* P4_2/mnm GeO2(110)/I4/mmm Sm2O2Te(103) heterointerface: ML-r2SCAN+rVV10 with HSE06 band edges (remark: 4f levels left out) valence offset (film less substrate) -3.24 eV
* orthorhombic Ag5GaAl2 (Pbam): ML-r2SCAN plasma frequency 7.17 eV
* SmOF (R-3m), N on O's site: ML-DD-RSH-CAM (remark: further charges may be stable; 4f levels left out) transition level above valence band (0/-1) 3.56 eV
* cubic Ce3N4 (I-43d), N_i defect: ML-r2SCAN with HSE06 band edges (remark: further charges may be stable) transition level above valence band (+1/0) 1.01 eV
* monoclinic HfTa2Sn (P2_1/m): ML-r2SCAN shear modulus 50 GPa
* monoclinic CsLiZrS3 (P2_1/m): ML-r2SCAN predicted band gap 1.94 eV
* P-6m2 NbN(10-11)/Pmn2_1 Cu3PSe4(110) interface: ML-r2SCAN+rVV10 with HSE06 band edges (remark: this method failed a lab check) electron barrier 0.57 eV
* Li3PO4(010) (lithiophosphate type) with a TiAl(101) overlayer: ML-r2SCAN+rVV10 with HSE06 band edges electron barrier 3.45 eV
* cubic beryllium nitride (Ia-3), P_N defect: ML-HSE06 (remark: further charges may be stable) transition level above valence band (+1/0) 0.89 eV
* R-3m RbLuSe2(10-14)/Pnma LaInO3(110): ML-r2SCAN+rVV10 (remark: this method failed a lab check) work of separation 1.08 J/m²
* orthorhombic Sr3Al2Zn9 (Immm), V_Al^{0} defect, Al-rich conditions: ML-r2SCAN formation energy 1.18 eV
* monoclinic Sr2InTaO6 (C2/m), Li_Sr defect: ML-r2SCAN with HSE06 band edges (remark: further charges may be stable) transition level above valence band (0/-1) 0.99 eV
* (102)-oriented orthorhombic SrMgSi surface (Pnma): ML-r2SCAN surface energy 0.80 J/m²
* monoclinic C4H8Br2CdN8 (P2_1/c): ML-r2SCAN+rVV10 mean electron effective mass 1.51 electron masses
* monoclinic Ta3Ni3TeS7 (Cm): ML-r2SCAN plasma energy in r2SCAN 1.13 eV
* stack with a mixed oxide of strontium (75%) and cerium (25%) between amorphous SiO2 and amorphous HfO2: ML-r2SCAN (remark: a learned potential made the glass; this method failed a lab check; the HfO2 is largely crystalline) threshold shift -0.912 V
* tetragonal DyRh2Cu (P-42m): ML-r2SCAN shear modulus 51 GPa
* stack with a mixed oxide of dysprosium (75%) and boron (25%) between amorphous SiO2 and amorphous HfO2: ML-r2SCAN (remark: a learned potential made the glass; this method failed a lab check; the HfO2 is largely crystalline) threshold shift -0.310 V
* Si0.39Te0.25S0.36 glass: ML-r2SCAN+rVV10 (remark: a learned potential made the glass) Young's modulus 17.5 GPa
* orthorhombic scandium(III) sulfide (Immm): ML-r2SCAN+rVV10 hole mass 0.62 m_e
* a-ZrO2 covered by Nb3Ba, interfacial oxygen 7 nm⁻²: ML-r2SCAN (remark: a learned potential made the glass) unrelaxed work of separation 2.73 J/m²
* amorphous Hf53Y35Mg12 oxide: ML-r2SCAN (remark: a learned potential made the glass) static dielectric constant 18.7
* fcc rhodium, dilute Pd impurity: ML-r2SCAN heat of solution from its element 0.32 eV
* cubic WCo6Ga (Fm-3m): ML-PBEsol predicted band gap 0.00 eV
* amorphous S16Sb8Se76: ML-r2SCAN+D3 (remark: a learned potential made the glass) formation energy 0.05 eV/atom
* rhombohedral Ba2Ir2Zn15 (R-3m): ML-r2SCAN plasma frequency 3.27 eV
* I4/mmm Rb2HgO2(101)/Pnma GeS(100): ML-r2SCAN+rVV10 (remark: this method failed a lab check) work of separation 0.28 J/m²
* hexagonal perovskite Ba5Nb4O15, V_O migration, ion charge: -2, path: the easiest: ML-HSE06 on a learned potential's paths migration barrier 1.02 eV
* LiCdZnGaO4 (Pc): ML-HSE06 electronic permittivity 3.50
* monolayer α-In2Se3 (octahedral In down) on Os(0001): ML-r2SCAN+rVV10 with HSE06 band edges (remark: this method failed a lab check) electron barrier -0.21 eV
* rhombohedral Hf12Co9Ni3H4Pt6 (R-3m): ML-r2SCAN formation energy -0.62 eV per atom
* amorphous As25Te75: an ML model of a learned potential density 5.62 g/cm³